Surrogate-model predictions

Crystal; Case; Theory; Binding energy (positive if they attract) (between neutral defects) [eV]
zinc blende SiGe; Be_{i}-Na_{i} associate, alloy with ordered site occupancy; estimated HSE06 hybrid DFT; 0.33